Approximate values from a learned model for possibly hypothetical materials

When thallium bismuth sulfide (10-14) grown on Zr3GeO8 (001) is calculated with ML-r²SCAN+rVV10 with HSE06 band edges, the valence band offset (TlBiS2 relative to Zr3GeO8) is 3.37 eV.
We ran ML-r²SCAN+rVV10 with HSE06 band edges on rubidium calcium fluoride (110) grown on iridium triarsenide (110) and found that its valence band offset (RbCaF3 relative to IrAs3) is -6.02 eV.
We ran ML-r²SCAN+rVV10 with HSE06 band edges on Cu2HgSiSe4 (010) grown on copper gallium diselenide (103) and found that its valence band offset (Cu2HgSiSe4 relative to CuGaSe2) is -0.25 eV.
When indium antimonide (111)B grown on lead chloride (001) is calculated with ML-r²SCAN+rVV10 with HSE06 band edges, the valence band offset (InSb relative to PbCl2) is 3.15 eV.
We ran ML-r²SCAN+rVV10 with HSE06 band edges on bismuth telluride (0001) grown on barium hexafluorogermanate (01-12) and found that its valence band offset (Bi2Te3 relative to BaGeF6) is 5.18 eV.
We ran ML-r²SCAN+rVV10 with HSE06 band edges on SrBiO3 (011) grown on titanium trisulfide (001) and found that its valence band offset (SrBiO3 relative to TiS3) is 0.43 eV.
When barium tungstate (001) grown on Ca4Sb2O (001) is calculated with ML-r²SCAN+rVV10 with HSE06 band edges, the valence band offset (BaWO4 relative to Ca4Sb2O) is -4.80 eV.
We ran ML-r²SCAN+rVV10 with HSE06 band edges on ErAuSn (100) grown on cubic cadmium sulfide (110) (remark: 4f levels left out) and found that its valence band offset (ErAuSn relative to CdS) is 2.18 eV.
When Fm-3m NaF(100) on Fm-3m LiI(100), fit 2 is calculated with ML-r²SCAN+rVV10 with HSE06 band edges, the valence band offset (NaF relative to LiI) is -3.65 eV.
We ran ML-r²SCAN+rVV10 with HSE06 band edges on SrMg2N2 (10-11) grown on tungsten diselenide (0001), coincidence cell 2 and found that its valence band offset (SrMg2N2 relative to WSe2) is 0.66 eV.
We ran ML-r²SCAN+rVV10 with HSE06 band edges on beryllium oxide (10-10) grown on barium molybdate (112), coincidence cell 2 and found that its valence band offset (BeO relative to BaMoO4) is 0.59 eV.
We ran ML-r²SCAN+rVV10 with HSE06 band edges on I4/mmm PbF4(001) on Fm-3m NaCl(100) and found that its valence band offset (PbF4 relative to NaCl) is -3.21 eV.
When P212121 Ag2GeO3(011) on P42/mnm ZnF2(100) is calculated with ML-r²SCAN+rVV10 with HSE06 band edges, the valence band offset (Ag2GeO3 relative to ZnF2) is 3.05 eV.
We ran ML-r²SCAN+rVV10 with HSE06 band edges on R-3m NaHoS2(0001) on I41/a SrAu2O4(100), fit 2 (remark: 4f levels left out) and found that its valence band offset (NaHoS2 relative to SrAu2O4) is 0.95 eV.
We ran ML-r²SCAN+rVV10 with HSE06 band edges on Rb2PtS2 (001) grown on yttrium disilicate (110) and found that its valence band offset (Rb2PtS2 relative to Y2Si2O7) is 3.72 eV.
We ran ML-r²SCAN+rVV10 with HSE06 band edges on niobium pentoxide (100) grown on AlGaN2 (010) [wurtzite (10-10)] and found that its valence band offset (Nb2O5 relative to AlGaN2) is -1.24 eV.
We ran ML-r²SCAN+rVV10 with HSE06 band edges on R-3m Ba2NF(10-11) on R-3 Y6WO12(01-12) and found that its valence band offset (Ba2NF relative to Y6WO12) is 2.71 eV.
When lanthanum oxychloride (001) grown on InGaN2 (100) [wurtzite (11-20)] is calculated with ML-r²SCAN+rVV10 with HSE06 band edges, the valence band offset (LaOCl relative to InGaN2) is -2.26 eV.
When iron diselenide (010) grown on ferroelectric orthorhombic zirconia (100) is calculated with ML-r²SCAN+rVV10 with HSE06 band edges, the valence band offset (FeSe2 relative to ZrO2) is 3.12 eV.
We ran ML-r²SCAN+rVV10 with HSE06 band edges on Fm-3m RbBr(100) on P2/c MgWO4(110) and found that its valence band offset (RbBr relative to MgWO4) is 1.31 eV.
When sodium telluride (111) grown on barium stannate (100) is calculated with ML-r²SCAN+rVV10 with HSE06 band edges, the valence band offset (Na2Te relative to BaSnO3) is 1.81 eV.
When BaCu2S2 (001) grown on hafnium disulfide (0001) is calculated with ML-r²SCAN+rVV10 with HSE06 band edges, the valence band offset (BaCu2S2 relative to HfS2) is 1.05 eV.
When hexagonal gallium nitride (10-10) grown on cubic carbon (111) is calculated with ML-r²SCAN+rVV10 with HSE06 band edges, the valence band offset (GaN relative to C) is -0.59 eV.
We ran ML-r²SCAN+rVV10 with HSE06 band edges on lithium orthotantalate (001) grown on HoNiSb (100) (remark: 4f levels left out) and found that its valence band offset (Li3TaO4 relative to HoNiSb) is -4.65 eV.
When sodium chloride (100) grown on Cu3VS4 (100), coincidence cell 2 is calculated with ML-r²SCAN+rVV10 with HSE06 band edges, the valence band offset (NaCl relative to Cu3VS4) is -2.62 eV.
We ran ML-r²SCAN+rVV10 with HSE06 band edges on neodymium aluminate (10-11) grown on BaPdS2 (110) (remark: 4f levels left out) and found that its valence band offset (NdAlO3 relative to BaPdS2) is -2.69 eV.
We ran ML-r²SCAN+rVV10 with HSE06 band edges on tetragonal lead titanate (210) grown on barium stannate (110), coincidence cell 2 and found that its valence band offset (PbTiO3 relative to BaSnO3) is 1.35 eV.
When potassium bromide (100) grown on copper indium telluride (110) is calculated with ML-r²SCAN+rVV10 with HSE06 band edges, the valence band offset (KBr relative to CuInTe2) is -2.66 eV.
When 4H SiC(11-20) on R3m GeTe(11-20), fit 2 is calculated with ML-r²SCAN+rVV10 with HSE06 band edges, the valence band offset (SiC relative to GeTe) is -1.53 eV.
When aluminum antimonide (110) grown on ilmenite-type calcium stannate (01-12) is calculated with ML-r²SCAN+rVV10 with HSE06 band edges, the valence band offset (AlSb relative to CaSnO3) is 3.57 eV.
When strontium sulfide (100) grown on Ca4Bi2O (001) is calculated with ML-r²SCAN+rVV10 with HSE06 band edges, the valence band offset (SrS relative to Ca4Bi2O) is -2.80 eV.
When barium tritelluride (101) grown on strontium titanate (110) is calculated with ML-r²SCAN+rVV10 with HSE06 band edges, the valence band offset (BaTe3 relative to SrTiO3) is 2.17 eV.